Ba3Ga2Ge2 (barium gallium germanide) in Immm, orthorhombic was studied in ML-r2SCAN, where its Poisson ratio equals 0.229.